Machine-learning estimates, not calculations

Formula & Functional & Remark & Work of separation [J/m2] \\
\hline
Pt$_{3}$Sn(111)/TaN-terminated Ta$_{2}$N(11$\bar{2}$1) interface & ML-r2SCAN+rVV10 & this method has passed no lab check, and failed one on pairs that react & 3.94 \\
La(0001) (P6$_{3}$/mmc)/Al$_{4}$C$_{3}$(0001) (R$\bar{3}$m) & ML-r2SCAN+rVV10 & this method failed a lab check: work of separation & 1.36 \\
CrB$_{4}$(100) (Pnnm)/AlGaAs$_{2}$(100) (P$\bar{4}$m2) [zincblende (110)] & ML-r2SCAN+rVV10 & this method failed a lab check: work of separation & 2.32 \\
Os(0001)/Sr$_{2}$TiO$_{4}$(001) interface & ML-r2SCAN+rVV10 & this method failed a lab check: a work of adhesion's change between two substrates & 0.84 \\
SiS$_{2}$(110) (Ibam)/Sr$_{3}$Ti$_{2}$O$_{7}$(001) (I4/mmm) & ML-r2SCAN+rVV10 & - & 0.25 \\
Ta(110) (Im$\bar{3}$m)/ScPtSb(110) (F$\bar{4}$3m) & ML-r2SCAN+rVV10 & this method failed a lab check: work of separation & 3.54 \\
ScPd$_{3}$(111) (Pm$\bar{3}$m)/Ta$_{3}$AlC$_{2}$(0001) (P6$_{3}$/mmc) & ML-r2SCAN+rVV10 & - & 4.37 \\
Hf(10$\bar{1}$1) (P6$_{3}$/mmc)/Ba$_{3}$As$_{2}$O$_{8}$(0001) (R$\bar{3}$m) & ML-r2SCAN+rVV10 & this method failed a lab check: work of separation & 0.74 \\
TmTl(111) (Pm$\bar{3}$m)/Ge(111) (Fd$\bar{3}$m) & ML-r2SCAN+rVV10 & this method failed a lab check: work of separation & 2.12 \\
PdGe(101) (Pnma)/MgGeAs$_{2}$(110) (I$\bar{4}$2d) & ML-r2SCAN+rVV10 & this method failed a lab check: work of separation & 1.46 \\
Y(0001)/NbSi$_{2}$(0001) interface & ML-r2SCAN+rVV10 & this method has passed no lab check, and failed one on pairs that react & 3.21 \\
V$_{3}$Ge(110) (Pm$\bar{3}$n)/ZrOS(110) (P2$_{1}$3) & ML-r2SCAN+rVV10 & this method failed a lab check: work of separation & 2.68 \\
NiB(111) (Cmcm)/ScSe(100) (Fm$\bar{3}$m) & ML-r2SCAN+rVV10 & - & 1.84 \\
HoMg(110) (Pm$\bar{3}$m)/Sc$_{2}$O$_{2}$S(0001) (P6$_{3}$/mmc) & ML-r2SCAN+rVV10 & this method failed a lab check: work of separation & 1.4 \\
TbZn(110) (Pm$\bar{3}$m)/Si$_{2}$N$_{2}$O(100) (Cmc2$_{1}$) & ML-r2SCAN+rVV10 & this method failed a lab check: work of separation & 3.05 \\
YB$_{2}$(11$\bar{2}$0) (P6/mmm)/CuScO$_{2}$(10$\bar{1}$0) (P6$_{3}$/mmc) & ML-r2SCAN+rVV10 & this method failed a lab check: work of separation & 1.32 \\
LaSn$_{3}$(100) (Pm$\bar{3}$m)/La$_{3}$TaO$_{7}$(100) (Cmcm) & ML-r2SCAN+rVV10 & this method failed a lab check: work of separation & 1.08 \\
I4/mcm Ta5Si3(101) on P-4m2 CdZnTe2(100) [zincblende (110)] & ML-r2SCAN+rVV10 & this method failed a lab check: work of separation & 1.68 \\
Pbcn V2C(111) on Pnma TiB(001) & ML-r2SCAN+rVV10 & - & 5.45 \\
GeSe(001) (Pnma)/KNdS$_{2}$(0001) (R$\bar{3}$m) & ML-r2SCAN+rVV10 & - & 0.34 \\
CoAl$_{2}$O$_{4}$(100) (Fd$\bar{3}$m)/PbTiO$_{3}$(100) (P4mm) & ML-r2SCAN+rVV10 & - & 2.23 \\
Cu$_{2}$CdSnTe$_{4}$(001) (I$\bar{4}$2m)/TiPtGe(100) (F$\bar{4}$3m) & ML-r2SCAN+rVV10 & - & 1.94 \\
TaON(100) (P2$_{1}$/c)/OsAl$_{2}$(001) (I4/mmm) & ML-r2SCAN+rVV10 & - & 2.45 \\
PtCoO$_{2}$(01$\bar{1}$2) (R$\bar{3}$m)/LaSeF(10$\bar{1}$0) (P6$_{3}$/mmc) & ML-r2SCAN+rVV10 & this method failed a lab check: work of separation & 0.65 \\